Surrogate-model predictions for materials that may not exist (not simulated directly).

Within ML-r²SCAN, Nb2Ir5AlB2 [P4/mbm] is found to have an energy of formation of -0.7 eV/atom.